Estimates from a network trained on simulations for known or invented materials (not first-principles results):

Compound & Space group & Case & Method & Result \\
\hline
BaZnB2Se5 & C2 & (001) surface & an ML model of the study of adsorption in HSE06 (starting from r2SCAN's structures) & E$_{ads}$ of CO (HSE06) -0.28 eV \\
SrRu$_2$Sn$_2$ & I4/mmm & (1 0 1) surface plane & ML-r²SCAN & r2SCAN E$_{ad}$(H$_2$O) -0.95 eV \\
Ca$_6$Ag$_5$ & I4/mmm & (0 0 1) surface plane & ML-RPBE & sulfur adsorption energy calculated with the RPBE functional -2.83 eV \\
FePdTeO$_6$ & C2 & (3 0 $\bar{1}$) surface plane & an ML model of the study of adsorption in HSE06+D4 (starting from r2SCAN's structures) & OH adsorption energy (HSE06+D4) 0.43 eV \\
Rh7Sb10 & P-1 & (010) surface & ML-RPBE & nitrogen adsorption energy calculated with the RPBE functional 1.64 eV \\
Ca$_3$ZrTa$_2$O$_9$ & P$\bar{3}$m1 & (01$\bar{1}$2) surface plane & an ML model of the study of adsorption in HSE06 (starting from r2SCAN's structures) & E$_{ads}$ of OH (HSE06) -2.31 eV \\
La4MgFe & Immm & (107) surface & ML-r²SCAN & DFT-r2SCAN adsorption energy of atomic sulfur -3.70 eV \\
Ru$_2$GeP & P2$_1$/c & (1 0 $\bar{1}$) surface plane & an ML model of the study of adsorption in HSE06+D4 (starting from r2SCAN+rVV10's structures) & NH$_3$ adsorption energy (HSE06+D4) -1.07 eV \\
Ni5AsSe2 & I4/mmm & (001) surface & ML-RPBE & ΔE_COOH* (RPBE) 0.50 eV \\
CaTe & Fm-3m & (331) surface & an ML model of the study of adsorption in HSE06+D4 (starting from r2SCAN's structures) & E$_{ads}$(N) from HSE06+D4 1.84 eV \\
Hf5Bi9 & P4/mmm & (312) surface & ML-RPBE & hydrogen adsorption energy calculated with the RPBE functional -0.29 eV \\
Rh$_6$TaSn & Pmm2 & (0 1 1) surface plane & ML-RPBE & ΔE_OH* (RPBE) -0.29 eV \\
CaLa$_5$Zn$_6$ & Cmmm & (1 1 0) surface plane & ML-BEEF-vdW, on RPBE's structures & adsorption energy ΔE_H calculated with the BEEF-vdW functional -0.51 eV \\
U3Co4Ga7 & I4/mmm & (116) surface & ML-RPBE & ΔE_COOH* (RPBE) -1.30 eV \\
Mg4HfS6 & C2/m & (113) surface & an ML model of the study of adsorption in HSE06+D4 (starting from r2SCAN+rVV10's structures) & E$_{ads}$(S) from HSE06+D4 0.27 eV \\
NaY2Ni2 & P4/mbm & (110) surface & ML-RPBE & nitrogen adsorption energy calculated with the RPBE functional -1.24 eV \\
NbVGaC & P63mc & (10-10) surface & ML-r²SCAN & r2SCAN E$_{ad}$(NH$_3$) -1.11 eV \\
CaV & R$\bar{3}$m & (0001) surface plane & ML-r²SCAN & DFT-r2SCAN adsorption energy of atomic hydrogen -0.72 eV \\
CaGaSn$_2$ & P4/mmm & (1 0 1) surface plane & an ML model of the study of adsorption in HSE06+D4 (starting from r2SCAN's structures) & CH$_3$ adsorption energy (HSE06+D4) 0.78 eV \\
Ni$_2$Sn$_5$ & I4/mmm & (0 0 1) surface plane & an ML model of the study of adsorption in HSE06+D4 (starting from r2SCAN+rVV10's structures) & E$_{ads}$(S) from HSE06+D4 -0.17 eV \\
SrCu2Sb2 & I4/mmm & (112) surface & ML-RPBE & oxygen adsorption energy calculated with the RPBE functional 0.45 eV \\
Fe3Ru3Si2 & R3m & (11-20) surface & ML-RPBE & nitrogen adsorption energy calculated with the RPBE functional -0.50 eV \\
Mo$_2$Pd$_6$Ag & P$\bar{6}$m2 & (10$\bar{1}$2) surface plane & ML-r²SCAN & DFT-r2SCAN adsorption energy of atomic oxygen -1.00 eV \\
NiTcO3 & P21/c & (001) surface & an ML model of the study of adsorption in HSE06 (starting from r2SCAN's structures) & E$_{ads}$ of NH$_3$ (HSE06) -1.41 eV \\